Predictions of a model fitted to DFT for possibly hypothetical materials:

CsK<sub>2</sub>Br<sub>3</sub> [P-3m1, trigonal] | ML-r2SCAN+rVV10 | hole effective mass along the c axis 3.6 m0
CaCu<sub>2</sub>Al<sub>2</sub> [P4/nmm, tetragonal] | ML-r2SCAN | hyperbolic window width 0.000 eV